ML-r²SCAN+rVV10 with HSE06 band edges predicts that the Cu2ZnGeTe4(001)/Hg2GeSe4(001) heterojunction has a VBO (film relative to the substrate) of 0.92 eV.

ML-r²SCAN+rVV10 with HSE06 band edges predicts that the SrGa2Te4(010)/GaF3(01-12) heterojunction has a VBO (film relative to the substrate) of 6.85 eV.